Crystal, Space group, Functional, Zero-point vibrational energy [meV per atom]
CoV3O8, R-3m, ML-r²SCAN+U+rVV10, 78
La4Cu4O4Se3S, P4mm, ML-DFT-r2SCAN, 35.1
Zn3ScN3, P63/mmc, ML-DFT-r2SCAN, 58.4
CaAgScSe3, P21/m, ML-DFT-r2SCAN, 25.6
BAg3, Pmmn, ML-DFT-r2SCAN, 34.6
Na12Zn2NiO9, P31m, ML-r²SCAN+U, 48.4
MoSeO, P63mc, ML-r²SCAN+rVV10, 56.1
GaGd4H8, F-43m, ML-DFT-r2SCAN, 122
Ba3Sn2OsO9, C2/m, ML-r²SCAN+U, 53.6
SrGeGa2S6, P1, ML-DFT-r2SCAN, 39.9
LiYP2O7, P21, ML-DFT-r2SCAN, 92
RbCuO, Cmcm, ML-r²SCAN+rVV10, 40.8